# Estimates from a network trained on simulations for possibly hypothetical materials (not calculations)

Mo3Ag8Ni8Th2Y3 (Pm) | ML-DFT-r2SCAN | volume: 17.2 Å³/atom